Estimated by a model fitted to DFT

ML-predicted HSE06 run on zinc-blende BAs, Y atom occupying a B site beside Cl substituting for As (remark: shallow levels aren't counted) finished: +1/0 ionization level above the VBM = 1.09 eV
ML-estimated HSE06 run on rutile TiO2 in P42/mnm, single Be atom replacing Ti directly beside interstitial C finished: fixed-charge binding energy (q = -2) = 0.82 eV
surrogate HSE06 run on Hf0.5Zr0.5O2 in hafnia's polar orthorhombic form, with Hf and Zr in alternate (001) planes, La atom occupying a Hf site beside a Ca_Hf substitution finished: charge-neutral pair binding energy = 0.62 eV
surrogate HSE06 run on wurtzite GaN, As_N-Y_Ga pair finished: binding energy at E_F = the valence band's top = 0.01 eV